Task: estimate the ML-hybrid DFT (HSE06) result for CsPdSbSe3 in No. 19.
Answer: predicted energy gap 1.81 eV